Rough figures, taken from calculations and perturbed at random

The (Ca_Y + N_O) complex in cubic yttria (Ia-3) was studied in approximate HSE06 hybrid DFT, where its Ec − ε(+/-) equals 3.48 eV.
Within approximate HSE06 hybrid DFT, the (N_O + Si_Hf) complex in HfO2 (hafnia) (Pca21) (remark: N_O–Si_Hf(+5) has rearranged away from the named sites; N_O–Si_Hf(+5) may not be converged; N_O–Si_Hf(+4) has rearranged away from the named sites) is found to have an Ec − ε(5+/4+) of 5.26 eV.
The (Mg_Zr + Vac_O) complex in m-zirconium dioxide was studied in approximate HSE06 hybrid DFT, where its Ec − ε(-/2-) equals 0.53 eV.
The (Sc_Si + Vac_C) complex in 4H-silicon carbide was studied in approximate HSE06 hybrid DFT, where its Ec − ε(+/0) equals 2.03 eV.
Be on Al's site next to a vacancy of Al in wurtzite AlN (P63mc) was studied in approximate HSE06 hybrid DFT (remark: Be_Al–v_Al can rearrange into a lower defect), where its Ec − ε(0/-) equals 3.43 eV.
Within approximate HSE06 hybrid DFT, the (P_C + S_C) complex in cubic diamond (carbon) (remark: P_C–S_C(+3) may not be converged) is found to have an Ec − ε(3+/2+) of 4.23 eV.
Ga_i in wurtzite gallium nitride (P63mc) was studied in approximate HSE06 hybrid DFT, where its Ec − ε(2+/+) equals 0.8 eV.
Interstitial H in cubic BAs (F-43m) was studied in approximate HSE06 hybrid DFT, where its Ec − ε(0/-) equals 0.45 eV.
Within approximate HSE06 hybrid DFT, a vacancy of Ga next to interstitial H in beta-Ga2O3 (C2/m) (remark: the host may rearrange around v_Ga–H_i(+1); v_Ga–H_i can rearrange into a lower defect) is found to have an Ec − ε(+/-) of 3.08 eV.
The (F_O + Zn_In) complex in bixbyite indium(III) oxide (Ia-3) was studied in approximate HSE06 hybrid DFT, where its Ec − ε(+/0) equals 2.51 eV.
Within approximate HSE06 hybrid DFT, the (Cl_S + W_Mo) complex in molybdenite (molybdenum disulphide) (P63/mmc) is found to have an Ec − ε(+/0) of 0.92 eV.
Within approximate HSE06 hybrid DFT, the (N_O + Zn_Ga) complex in InGaZnO4 (IGZO) (P2/m) (alloy with ordered site occupancy) (remark: the host may rearrange around N_O–Zn_Ga(+2)) is found to have an Ec − ε(2+/-) of 1.17 eV.
A vacancy of O next to interstitial H in HfZrO4 (Pc) (an ordered alloy) was studied in approximate HSE06 hybrid DFT, where its Ec − ε(-/2-) equals 0.29 eV.
F on O's site next to F on O's site in MgO (Fm-3m) was studied in approximate HSE06 hybrid DFT, where its Ec − ε(2+/0) equals 0.65 eV.